Values estimated by a neural network for materials that may not exist (not calculations):

At the ML-r²SCAN level, the (110) facet of CoFeO4Si in Imma, #74 shows an ionisation energy of 4.3 eV.
According to ML-r²SCAN, largely disordered AlZr/amorphous Al2O3, with 4.5 interfacial O atoms per nm² (remark: a learned potential made the glass) has an unrelaxed W_ad of 2.6 J m⁻².
At the ML-r²SCAN+rVV10 level, H39C27Br2ClO5 in C2/c, #15 shows an effective hole mass of 15 m0.
At the ML-r²SCAN+rVV10 level, Cs2HgSiTe4 in Fddd, #70 shows an estimated energy gap of 1.3 eV.
At the ML-r²SCAN level, amorphous Ge15Ga7Te78 (remark: a learned potential made the glass) shows an ε(0) of 28.
At the ML-r²SCAN level, the (20-3) surface of BaPd5Bi2 in Cm shows a surface energy γ of 0.8 J m⁻².
At the ML-r²SCAN+rVV10 level, amorphous Ag89B11 oxynitride with 15% N (remark: a learned potential made the glass) shows a mass density (ρ) of 7.2 g/cc.
At the ML-r²SCAN+rVV10 level, monolayer PtSe2 on Re(10-10) shows a work per unit area to rigidly separate the interface of 3.5 J m⁻².
According to ML-r²SCAN, Br3F3Mo6S2 in P-1, #2 (remark: without LO-TO splitting) has a highest optical phonon frequency at Γ of 518 1/cm.
At the ML-r²SCAN+rVV10 level, Ge32Si19S49 glass (at.%) (remark: a learned potential made the glass) shows a formation energy relative to the pure elements of -0.3 eV per atom.
At the ML-HSE06+SOC level, an In0.5Ga0.5As/Al0.25Ga0.75As0.9375Sb0.0625 heterostructure on InP(001) (remark: this method failed a lab check) shows a VBM of the first layer relative to the second layer of -0.1 eV.
According to ML-r²SCAN, NbN on InP(001) has an interfacial energy of 0.5 J m⁻².
At the ML-HSE level, the Hf_Y defect in diyttrium triselenide in Fddd, #70 (remark: further charges may be stable) shows a donor level (+/0) above E_v of 2.0 eV.
According to ML-r²SCAN, Y3Al6InAu8 in P-3m1 has an unscreened plasma frequency of 4.6 eV.
According to ML-r²SCAN, Ag4Ce3Ge4 in Immm, #71 has a formation enthalpy of -0.5 eV per atom.
At the ML-r²SCAN+rVV10 with HSE06 band edges level, cubic InSb(110) with a cubic Nb3Ge(110) overlayer (remark: this method failed a lab check) shows an n-type SBH of -0.1 eV.
At the ML-r²SCAN+U level, BaFeO(PO4) in C2/c shows an effective hole mass of 2.9 m0.
According to ML-r²SCAN, the (0001) facet of CrLiSe2 in P-3m1, #164 has an ionisation energy of 3.0 eV.
According to ML-r²SCAN, La6RuZn5 in Immm, #71 has an unscreened plasma frequency of 3.0 eV.
At the ML-r²SCAN level, BaSr2Y6O12 in P-6 shows a high-frequency relative permittivity of 3.9.
According to ML-r²SCAN+rVV10 with HSE06 band edges, rhombohedral RbErS2(10-14) with a face-centered cubic Ag(111) overlayer (remark: this method failed a lab check; 4f levels left out) has an n-type SBH of 0.9 eV.
According to ML-r²SCAN+rVV10, the (011) facet of SSe2 in P2_1, #4 has an ionisation energy of 5.6 eV.
At the ML-HSE level, (MgO)0.625(SiO2)0.292(Ta2O5)0.042(TiO2)0.042 glass (remark: a learned potential made the glass) shows an estimated gap with tail states of 4.9 eV.
According to an ML model of a dielectric-dependent hybrid+SOC, a NaNbO3/LaAl0.5Sc0.5O3 heterostructure on LaAlO3(001) (remark: this method failed a lab check) has a VBM of the first layer relative to the second layer of -0.2 eV.
According to ML-r²SCAN+rVV10, cubic CaF2(110) on a cubic Fe(110) substrate, coincidence cell 2 (remark: this method failed a lab check) has a work of interfacial separation of 0.9 J m⁻².
According to ML-r²SCAN, the (110) facet of C5Co2Ti3 in P4/mmm, #123 has a surface energy γ of 1.5 J m⁻².
According to ML-HSE, the Hf_Cr defect in CrHf15O32 in P2_1, #4 (remark: further charges may be stable) has an acceptor level (0/-) above E_v of 3.0 eV.
According to ML-r²SCAN+rVV10 with HSE06 band edges, tetragonal BaSe3(100) with a hexagonal Ru(10-10) overlayer (remark: this method failed a lab check) has an n-type SBH of 1.3 eV.
According to ML-r²SCAN, the V_S (q = 0) defect in calcium zirconium sulfide in Pnma, #62 (S-rich chemical potentials) has a formation energy of 3.7 eV.
According to ML-r²SCAN, the (0001) facet of C2Cu2Hf2Ti in R-3m, #166 has a work function φ of 3.8 eV.
According to ML-HSE06+SOC, a GaP/GaAs0.4375P0.5625 heterostructure on GaAs(001) (remark: this method failed a lab check) has a CBM of the second layer relative to the first layer of 0.2 eV.
According to ML-RPBE, the (10-10) facet of N2TiW in P6_3/mmc, #194 has a ΔE_N (RPBE) of -0.8 eV.